Machine-learning estimates, not calculations

α-quartz SiO2 [P3221], complex of an extra, interstitial nitrogen atom and an extra, interstitial nitrogen atom / estimated HSE06 / binding energy of the neutral pair: 2.9 eV